These calculated values have been blurred a little, so none is exact

According to approximate HSE06, Ca on Zr's site next to a vacancy of O in monoclinic ZrO2 (P21/c) (remark: the host may rearrange around Ca_Zr–v_O(+2); a lower state of Ca_Zr–v_O(+2) may be missing; the host may rearrange around Ca_Zr(0)) has a pair binding energy at total charge +2 of 1.1 eV.
According to approximate HSE06, Zr on the Sc sublattice and F at a site normally held by O on neighbouring sites in cubic Sc2O3 (Ia-3) has a binding energy (positive if they attract) (F_O(+1) + Zr_Sc(0) → F_O–Zr_Sc(+1)) of 0.01 eV.
According to approximate HSE06, Mg migration by the interstitial mechanism in SnO (P4/nmm) (tetragonal, charge +2) (remark: r2SCAN's barrier changed by +0.50 eV from the smaller supercell to the larger, so it may not be converged in the cell's size) has a long-range migration barrier (in all three dimensions) of 1.27 eV.
According to approximate HSE06, a Sn_Ga substitution next to substitutional Sn on the Ga sublattice in alpha-GaN has an energy gain upon Sn_Ga(+1) + Sn_Ga(+1) + e⁻ → Sn_Ga–Sn_Ga(+1) of -0.29 eV.
According to approximate HSE06, a zirconium atom occupying an aluminum site beside yttrium in place of one aluminum atom in α-Al2O3 (remark: some electrons of Y_Al–Zr_Al(-2) may be the host's own; some electrons of Y_Al–Zr_Al(-3) may be the host's own) has a -2/-3 charge-state transition energy above the VBM of 8.05 eV.
According to approximate HSE06, the nearest-neighbour configuration of the N-on-O substitution and Hf substituting for Al in rhombohedral LaAlO3 has a charge transition level (+2/0) below the conduction band minimum of 3.68 eV.
At the approximate HSE06 level, substitutional Be on the B sublattice paired with a C atom occupying a B site in BN (F-43m) shows a pair binding energy for a Fermi level at the valence band's top of 0.43 eV.
According to approximate HSE06, interstitial Ag carrying total charge +2 in rhombohedral LiTaO3 (unpaired electrons: 1) has a hopping barrier for long-range diffusion (within the (0 0 1) plane) of 1.64 eV.
At the approximate HSE06 level, fluorine in place of one oxygen atom next to a vacancy on the oxygen site in rutile GeO2 (P42/mnm) shows a binding energy of the +1 complex of 0.69 eV.
At the approximate HSE06 level, a nearest-neighbor pair of strontium replacing a lanthanum atom and fluorine on the oxygen site in A-La2O3 (remark: the host may rearrange around Sr_La(+1)) shows a pair binding energy for a Fermi level at the host's own trapped hole's level of -0.1 eV.
According to approximate r2SCAN, Si migration by the interstitial mechanism in BeO (P63mc) (wurtzite, charge 0) (remark: The test that the top is a first-order saddle didn't settle) has an activation energy for migration (within the (0 0 1) plane) of 0.61 eV.
At the approximate HSE06 level, the nearest-neighbour pair of the Sc_Hf substitutional defect and the Sc-on-Hf substitution in Hf0.5Zr0.5O2 in hafnia's polar orthorhombic form, with Hf and Zr in alternate (001) planes shows a charge-conserving binding energy for Sc_Hf(-1) + Sc_Hf(-1) → Sc_Hf–Sc_Hf(-2) of -0.19 eV.
According to approximate HSE06, In on interstitial sites in the +1 charge state in CaF2 (fluorite-type) (remark: r2SCAN's barrier changed by -0.34 eV from the smaller supercell to the larger, so it may not be converged in the cell's size) has a migration barrier (in all three dimensions) of 1.4 eV.
At the approximate HSE06 level, Sn on Ge's site next to interstitial O in zinc-blende SiGe (F-43m) (an ordered alloy) (remark: Sn_Ge–O_i(0) can rearrange into a lower defect; Sn_Ge(0) can rearrange into a lower defect) shows a charge-conserving binding energy for Sn_Ge(0) + O_i(0) → Sn_Ge–O_i(0) of -0.18 eV.
At the approximate HSE06 level, a Ga_Zn substitution paired with a vacant Zn site in wurtzite ZnO shows a binding energy at E_F = mid-gap of 0.94 eV.
At the approximate HSE06 level, Sn substituting for In in the first coordination shell of N on the O sublattice in cubic In2O3 shows a binding energy (positive if they attract) (Fermi level at mid-gap) of -0.24 eV.
According to approximate r2SCAN, In_Ga + V_Ga complex, q = -3 in GaSb (zinc-blende) has a rate-limiting migration barrier (in all three dimensions) of 1.7 eV.
According to approximate HSE06, Nb on Mo's site next to a vacancy of Mo in molybdenite (MoS2) (P63/mmc) (remark: Nb_Mo–v_Mo(-3) may not be converged) has a (-2/-3) level measured from the valence band maximum of 1.51 eV.
At the approximate HSE06 level, Sc on Hf's site next to Sr on Hf's site in monoclinic HfO2 (remark: the host may rearrange around Sc_Hf–Sr_Hf(0); the host may rearrange around Sc_Hf–Sr_Hf(-1)) shows a thermodynamic charge transition level (0/-1) from the valence band of 0.61 eV.
According to approximate HSE06, the Bi_Si-N_i complex in diamond cubic Si (Fd-3m) has a binding energy (positive if they attract) (Bi_Si(+1) + N_i(-1) → Bi_Si–N_i(0)) of 1.5 eV.
At the approximate HSE06 level, diffusing Be interstitials with charge +2 in crystalline InGaZnO4, with Ga and Zn ordered in rows shows a hopping barrier for long-range diffusion (along [0 1 0]) of 1.42 eV.
According to approximate HSE06, one H atom in an interstitial position paired with the H interstitial at nearest-neighbour distance in zinc-blende ZnS has a binding energy (positive if they attract) (Fermi level at the conduction band's bottom) of 0.42 eV.
According to approximate HSE06, Ru on interstitial sites in charge state 0 in GaAs (zinc-blende, unpaired electrons: 2) (remark: The search reached its limit of time before it had tried every likely hop, so a lower path is likelier than usual) has an activation energy for migration (in all three dimensions) of 1.15 eV.
At the approximate r2SCAN level, the Ge_Ru–V_Ru complex in Ru (hcp) shows a kinetic barrier to long-range diffusion (in all three dimensions) of 1.71 eV.